According to ML-r2SCAN+rVV10, Tl(0001) on Ti-terminated 211 MAX-type Ti2SnC(0001) (remark: this method failed a lab check) has an interfacial work of separation of 2.46 J m⁻².
At the ML-r2SCAN+rVV10 level, Ba(110) on FeSi-type RhSi(001) (remark: this method failed a lab check) shows an interfacial work of separation of 2.12 J m⁻².
At the ML-r2SCAN+rVV10 level, Re(0001) on HfO2(001) (tetragonal zirconia structure) (remark: this method failed a lab check) shows an interfacial work of separation of 1.56 J m⁻².
At the ML-r2SCAN+rVV10 level, CoAl(110) on Sr-terminated orthorhombic perovskite-type SrHfO3(010) (remark: this method failed a lab check) shows an interfacial work of separation of 1.01 J m⁻².
At the ML-r2SCAN+rVV10 level, V(110) on C(111) (diamond type) (remark: this method failed a lab check) shows an interfacial work of separation of 3.36 J m⁻².
According to ML-r2SCAN+rVV10, Pt3Sn(111) on Hf-terminated orthorhombic perovskite-type SrHfO3(010) (remark: this method failed a lab check) has an interfacial work of separation of 1.25 J m⁻².
According to ML-r2SCAN+rVV10, Rh(111) on W2C(101) (ζ-Fe2N structure) (remark: this method failed a lab check) has an interfacial work of separation of 4.65 J m⁻².
At the ML-r2SCAN+rVV10 level, Fe(110) on TiAl-terminated antiperovskite-type Ti3AlN(001) (remark: this method failed a lab check) shows an interfacial work of separation of 3.67 J m⁻².
At the ML-r2SCAN+rVV10 level, Cd(0001) on ZrSiO4(101) (zircon structure) (remark: this method failed a lab check) shows an interfacial work of separation of 0.79 J m⁻².
According to ML-r2SCAN+rVV10, CuAu(101) on Pd-terminated delafossite-type PdCoO2(0001) (remark: this method failed a lab check) has an interfacial work of separation of 3.73 J m⁻².
According to ML-r2SCAN+rVV10, Ir(001) on CrB-type NbB(111) (remark: this method failed a lab check) has an interfacial work of separation of 5.62 J m⁻².
According to ML-r2SCAN+rVV10, Rh(111) on ilmenite-type MgTiO3(10−14) (remark: this method failed a lab check) has an interfacial work of separation of 1.26 J m⁻².